Estimates for ideal, clean interfaces

| crystal | method | remark | work per unit area to separate the interface into two free surfaces [J/m²] |
|---|---|---|---|
| cubic LuMg(110) on a tetragonal Ba3SiO5(110) substrate | ML-predicted r2SCAN+rVV10 | this method failed a lab check: work of separation | 1.63 |